Machine-learning estimates, not calculations

{"compound": "hexagonal Mg(10-11) on a C49 ZrSi2(001) substrate", "method": "ML-r²SCAN+rVV10", "separation work [J m-2]": 1.97}
{"compound": "hexagonal TiB2(0001) on a hexagonal TaB2(0001) substrate", "method": "ML-r²SCAN+rVV10", "separation work [J m-2]": 8.14}
{"compound": "α-Ta(110) on a rhombohedral Ni3C(01-12) substrate", "method": "ML-r²SCAN+rVV10", "separation work [J m-2]": 4.92}
{"compound": "tetragonal Zr2Si(001) on a cubic CoGa(110) substrate", "method": "ML-r²SCAN+rVV10", "separation work [J m-2]": 3.67}
{"compound": "hexagonal Sc5Si3(0001) on a cubic MgAu(110) substrate", "method": "ML-r²SCAN+rVV10", "separation work [J m-2]": 2.1}
{"compound": "L12 Ni3Si(111) on a cubic CuI(111)A substrate", "method": "ML-r²SCAN+rVV10", "remark": "this method failed a lab check: work of separation", "separation work [J m-2]": 1.07}
{"compound": "cubic ScPd3(110) on a rhombohedral perovskite LaCuO3(10-14) substrate", "method": "ML-r²SCAN+rVV10", "separation work [J m-2]": 3.75}
{"compound": "body-centered cubic Na(111) on a cubic ScAl3(111) substrate", "method": "ML-r²SCAN+rVV10", "separation work [J m-2]": 0.99}